Estimates, from a fitted model

Columns: ML-estimated Debye temperature θ_D [K]; ML-estimated formation energy [eV/atom]
Pb2Pt = 150, -0.24
NiGaAs = 290, -0.40
Cs3Mg2Zn4P3S15 = 240, -1.0
Fe2TiMgSb2 = 320, -0.35
PbCaBa = 170, -0.68
ZnRu4Cu3O12 = 480, -1.1
LuGe2C = 310, -0.31
In2Ti = 280, -0.23
RhIn8Lu2 = 210, -0.45
LaNi2P1.35Ge0.65 = 390, -0.9
Pd20Zr3Ce6 = 230, -0.8
Ni2AlS = 330, -0.64
Ni2MgP2 = 410, -0.63
Sn13Ni4Er3 (#223) = 240, -0.43
PtSn1.07Sb0.93 = 250, -0.50
Ba5Ga4Bi5 (P4nc) = 150, -0.77
Pr0.97Ce0.03Ni0.79Bi1.98 = 190, -0.66
BaHg3 = 130, -0.45
DyGe2Pt2 = 200, -0.9
Au2Ni2GaHfLa2 = 190, -0.63
Ne0.8As0.2 = 120, -0.61
Co2H6Te2SeO13 = 360, -1.1
Al3K2As3 = 260, -0.61
N2Lu5In9 = 220, -0.66
Pd0.9112Pt0.1013Mn0.975Te1.0125 = 180, -0.51
Na0.98Ba0.02 = 150, 0.00
NdSi3Rh = 380, -0.8
Pt2FeTe2 = 180, -0.27
B6CrFe (Im-3) = 960, -0.29
GdEuGe3 = 250, -0.77
Y4S3 = 330, -2.0
PtMgCa3O6 = 480, -2.6